{"compound": "Ta2N(10-10) [P-31m]/InGaSb2(100) [P-4m2] [zincblende (110)]", "method": "ML-r²SCAN+rVV10 with HSE06 band edges", "remark": "this method failed a lab check", "electron barrier [eV]": 0.0}
{"compound": "Ag(100) [Fm-3m]/CaTiO3(010) [Pnma]", "method": "ML-r²SCAN+rVV10 with HSE06 band edges", "remark": "this method failed a lab check", "electron barrier [eV]": 0.3}
{"compound": "Sr(0001) [P63/mmc]/CaZn2As2(10-11) [P-3m1]", "method": "ML-r²SCAN+rVV10 with HSE06 band edges", "remark": "this method failed a lab check", "electron barrier [eV]": 0.6}
{"compound": "TaMoN(001) [P4/nmm]/YOF(0001) [R-3m]", "method": "ML-r²SCAN+rVV10 with HSE06 band edges", "remark": "this method failed a lab check", "electron barrier [eV]": 1.4}
{"compound": "Cd(0001) [P63/mmc]/ScBO3(10-14) [R-3c]", "method": "ML-r²SCAN+rVV10 with HSE06 band edges", "remark": "this method failed a lab check", "electron barrier [eV]": 1.7}
{"compound": "Fd-3m ZrMo2(100) on Pnnm OsAs2(101)", "method": "ML-r²SCAN+rVV10 with HSE06 band edges", "remark": "this method failed a lab check", "electron barrier [eV]": 0.7}
{"compound": "Al(100) [Fm-3m]/MgCN2(01-12) [R-3m]", "method": "ML-r²SCAN+rVV10 with HSE06 band edges", "remark": "this method failed a lab check", "electron barrier [eV]": 2.0}
{"compound": "Co2MnSi(211) [Fm-3m]/CdAs2(100) [I4122]", "method": "ML-r²SCAN+rVV10 with HSE06 band edges", "remark": "this method failed a lab check", "electron barrier [eV]": 0.1}
{"compound": "YP(100) [Fm-3m]/GeAsSe(001) [Pnna]", "method": "ML-r²SCAN+rVV10 with HSE06 band edges", "remark": "this method failed a lab check", "electron barrier [eV]": 0.6}
{"compound": "CoPt(001) [P4/mmm]/CaS(100) [Fm-3m]", "method": "ML-r²SCAN+rVV10 with HSE06 band edges", "remark": "this method failed a lab check", "electron barrier [eV]": 0.9}
{"compound": "Ti(10-11) [P63/mmc]/SnTe(100) [Fm-3m]", "method": "ML-r²SCAN+rVV10 with HSE06 band edges", "remark": "this method failed a lab check", "electron barrier [eV]": 0.3}
{"compound": "R-3m Bi4Se3(0001) on Pnma Mg2SiO4(100)", "method": "ML-r²SCAN+rVV10 with HSE06 band edges", "remark": "this method failed a lab check", "electron barrier [eV]": 4.4}
{"compound": "TaN(10-10) [P-62m]/GaN(11-20) [P63mc]", "method": "ML-r²SCAN+rVV10 with HSE06 band edges", "remark": "this method failed a lab check", "electron barrier [eV]": 0.8}
{"compound": "Mo(110) [Im-3m]/BiGaO3(001) [Pcca]", "method": "ML-r²SCAN+rVV10 with HSE06 band edges", "remark": "this method failed a lab check", "electron barrier [eV]": 0.7}
{"compound": "V2AlC(0001) [P63/mmc]/NiO(100) [Fm-3m]", "method": "ML-r²SCAN+rVV10 with HSE06 band edges", "remark": "this method failed a lab check", "electron barrier [eV]": 2.2}
{"compound": "I4/mmm In(101) on Fm-3m SrSe(100)", "method": "ML-r²SCAN+rVV10 with HSE06 band edges", "remark": "this method failed a lab check", "electron barrier [eV]": 1.0}
{"compound": "TaMoN(001) [P4/nmm]/NiO(100) [Fm-3m]", "method": "ML-r²SCAN+rVV10 with HSE06 band edges", "remark": "this method failed a lab check", "electron barrier [eV]": 1.9}
{"compound": "AcH2(110) [Fm-3m]/La2O3(110) [Ia-3]", "method": "ML-r²SCAN+rVV10 with HSE06 band edges", "remark": "this method failed a lab check", "electron barrier [eV]": 0.7}
{"compound": "ScPd3(100) [Pm-3m]/NaTmS2(10-11) [R-3m]", "method": "ML-r²SCAN+rVV10 with HSE06 band edges", "remark": "this method failed a lab check; 4f levels left out", "electron barrier [eV]": 0.9}
{"compound": "Fm-3m LaS(100) on Pmc21 AlInN2(010) [wurtzite (10-10)]", "method": "ML-r²SCAN+rVV10 with HSE06 band edges", "remark": "this method failed a lab check", "electron barrier [eV]": 0.5}
{"compound": "TiIr3(110) [Pm-3m]/CaP2O6(001) [Pnma]", "method": "ML-r²SCAN+rVV10 with HSE06 band edges", "remark": "this method failed a lab check", "electron barrier [eV]": 2.9}
{"compound": "R-3m PtCoO2(0001) on Fm-3m MgO(100)", "method": "ML-r²SCAN+rVV10 with HSE06 band edges", "remark": "this method failed a lab check", "electron barrier [eV]": 3.0}
{"compound": "Fm-3m TiN(100) on I4/mmm Na3PaF8(001)", "method": "ML-r²SCAN+rVV10 with HSE06 band edges", "remark": "this method failed a lab check", "electron barrier [eV]": 0.6}
{"compound": "NbIr(110) [P4/mmm]/RbLuSe2(10-11) [R-3m]", "method": "ML-r²SCAN+rVV10 with HSE06 band edges", "remark": "this method failed a lab check", "electron barrier [eV]": 0.7}
{"compound": "TaO2(100) [P42/mnm]/AlN(10-10) [P63mc]", "method": "ML-r²SCAN+rVV10 with HSE06 band edges", "remark": "this method failed a lab check", "electron barrier [eV]": 2.5}
{"compound": "Pm-3n V3Si(110) on Amm2 BaTiO3(010)", "method": "ML-r²SCAN+rVV10 with HSE06 band edges", "remark": "this method failed a lab check", "electron barrier [eV]": 0.1}
{"compound": "TaSb2(10-1) [C2/m]/Th2N2Te(103) [I4/mmm]", "method": "ML-r²SCAN+rVV10 with HSE06 band edges", "remark": "this method failed a lab check", "electron barrier [eV]": 1.5}
{"compound": "AuSn(10-10) [P63/mmc]/BaMg2P2(0001) [P-3m1]", "method": "ML-r²SCAN+rVV10 with HSE06 band edges", "remark": "this method failed a lab check", "electron barrier [eV]": 0.6}
{"compound": "IrO2(110) [P42/mnm]/MgAl2O4(110) [Fd-3m]", "method": "ML-r²SCAN+rVV10 with HSE06 band edges", "remark": "this method failed a lab check", "electron barrier [eV]": 4.7}
{"compound": "ZrTe(10-11) [P-6m2]/Cs2PtCl6(111) [Fm-3m]", "method": "ML-r²SCAN+rVV10 with HSE06 band edges", "remark": "this method failed a lab check", "electron barrier [eV]": 0.7}
{"compound": "CrB(010) [Cmcm]/PbI2(0001) [P63mc] [4H polytype]", "method": "ML-r²SCAN+rVV10 with HSE06 band edges", "remark": "this method failed a lab check", "electron barrier [eV]": -0.1}
{"compound": "ScB2(10-11) [P6/mmm]/ZrSiO4(110) [I41/amd]", "method": "ML-r²SCAN+rVV10 with HSE06 band edges", "remark": "this method failed a lab check", "electron barrier [eV]": 1.5}